Surrogate-model predictions

Compound & Functional & Remark & Work of separation [J/m²] \\
\hline
Ge(111) covered by SiO2(110) (I-42d) & surrogate r²SCAN+rVV10 & - & 1.3 \\
Hg3S2Cl2(100) covered by ZrN(100) & surrogate r²SCAN+rVV10 & this method failed a lab check: work of separation & 2.1 \\
Au(100) covered by LaPb3(111) & surrogate r²SCAN+rVV10 & - & 2 \\
Ta2Ni(101) covered by Nb2C(100) & surrogate r²SCAN+rVV10 & - & 5.3 \\